Formula  Method  n-type barrier height [eV]
baddeleyite-type ZrO₂(001)/TiN(001) interface  ML-r²SCAN+rVV10 with HSE06 band edges  0.9
Ti(0001) on AlF3(11−20) (rhombohedral trifluoride structure)  ML-r²SCAN+rVV10 with HSE06 band edges  3.1
V(110) on Nb2O5(111) (B-type pentoxide structure)  ML-r²SCAN+rVV10 with HSE06 band edges  0.3
BaO(110)/Rh(001) interface  ML-r²SCAN+rVV10 with HSE06 band edges  1.0
Hf-ended SrHfO₃(101)/Bi(0001) interface  ML-r²SCAN+rVV10 with HSE06 band edges  3.2
Mo(110) on In2O3(110) (bixbyite structure)  ML-r²SCAN+rVV10 with HSE06 band edges  -0.6
MgF₂(101)/Be(0001) interface  ML-r²SCAN+rVV10 with HSE06 band edges  3.7
Co(0001) on NaTaO3(120) (orthorhombic perovskite structure)  ML-r²SCAN+rVV10 with HSE06 band edges  0.3